amorphous HoAlO3 on GaN
functional: ML-r2SCAN with hybrid band edges
remark: a learned potential made the glass; this method failed a lab check; 4f levels left out
CBO (barrier for electrons): 1.9 eV

Rb₂NaMnF₆ [I4/mmm]
functional: ML-r2SCAN+U, with HSE06's ε∞
εs: 6.2